Surrogate-model predictions

| Formula | Functional | Remark | Work of interfacial separation [J/m²] |
|---|---|---|---|
| P63/mmc Ru(10-10) on Pnma IrSi(101) | surrogate r2SCAN+rVV10 | - | 4.6 |
| Ba2CaWO6(110)/AlNbO4(001) | surrogate r2SCAN+rVV10 | - | 1.1 |
| LiPd(10-11)/BaGeO3(001) | surrogate r2SCAN+rVV10 | this method failed a lab check: work of separation | 1.3 |
| Y2C3(100)/Al(110) | surrogate r2SCAN+rVV10 | - | 1.8 |
| P-3m1 Ni2In3(01-11) on F-43m CdTe(100) | surrogate r2SCAN+rVV10 | this method failed a lab check: work of separation | 0.9 |
| TiC(100)/TaN(10-11) [P-6m2] | surrogate r2SCAN+rVV10 | - | 3.6 |
| P-421m BaTe3(101) on R-3m Ba2PCl(0001) | surrogate r2SCAN+rVV10 | - | 0.5 |
| ScNi2(110)/Ti2Se(100) | surrogate r2SCAN+rVV10 | - | 3.6 |